Approximate values from a learned model

At the ML-HSE06 level, aluminum silicon yttrium oxide glass (Al0.5Si0.32Y0.18O1.66) (remark: a learned potential made the glass) shows a predicted band gap including tail states of 5.6 eV.

According to ML-r²SCAN, amorphous Si69Ta24Ti7 oxide (remark: a learned potential made the glass) has a predicted band gap including tail states of 3.9 eV.

At the ML-HSE06 level, Se-As-S glass (28 at.% As and 23 at.% S, balance Se) (remark: a learned potential made the glass) shows a predicted bandgap energy with band tails omitted of 2.4 eV.

At the ML-HSE06 level, Te-Zn-Si glass (22 at.% Zn and 5 at.% Si, balance Te) (remark: a learned potential made the glass) shows a predicted bandgap energy with band tails omitted of 1.5 eV.

According to ML-r²SCAN, silicon strontium tantalum oxide glass (Si0.42Sr0.34Ta0.24O1.78) (remark: a learned potential made the glass) has a predicted band gap including tail states of 4.1 eV.

At the ML-HSE06 level, amorphous Ge13S87 (remark: a learned potential made the glass) shows a predicted bandgap energy with band tails omitted of 3.2 eV.

At the ML-HSE06 level, aluminum silicon titanium oxide glass (Al0.51Si0.27Ti0.22O1.745) (remark: a learned potential made the glass) shows a predicted band gap including tail states of 4.4 eV.

At the ML-HSE06 level, silicon aluminum lanthanum oxide glass (Si0.57Al0.3La0.13O1.785) (remark: a learned potential made the glass) shows a predicted band gap including tail states of 5.7 eV.

According to ML-r²SCAN+D3, amorphous As32Ga9S45Se14 (remark: a learned potential made the glass) has a predicted bandgap energy with band tails omitted of 1.8 eV.

At the ML-HSE06 level, Si-Al-Ta-O glass (cation ratio Si:Al:Ta = 77:14:9) (remark: a learned potential made the glass) shows a predicted band gap including tail states of 5.3 eV.

At the ML-HSE06 level, S-As-Ge glass (36 at.% As and 23 at.% Ge, balance S) (remark: a learned potential made the glass) shows a predicted bandgap energy with band tails omitted of 2.2 eV.

At the ML-r²SCAN+D3 level, amorphous As17Ga15Ge11Te46S11 (remark: a learned potential made the glass) shows a predicted bandgap energy with band tails omitted of 1.1 eV.

According to ML-r²SCAN+D3, amorphous Sb16Te84 (remark: a learned potential made the glass) has a predicted bandgap energy with band tails omitted of 0.9 eV.

At the ML-HSE06 level, As-S-Te-Ga glass (24 at.% S, 18 at.% Te and 15 at.% Ga, balance As) (remark: a learned potential made the glass) shows a predicted bandgap energy with band tails omitted of 1.7 eV.

According to ML-r²SCAN+D3, amorphous As13Si3Te84 (remark: a learned potential made the glass) has a predicted bandgap energy with band tails omitted of 0.9 eV.

According to ML-r²SCAN, amorphous Y53Ta41Ti6 oxide (remark: a learned potential made the glass) has a predicted band gap including tail states of 3.7 eV.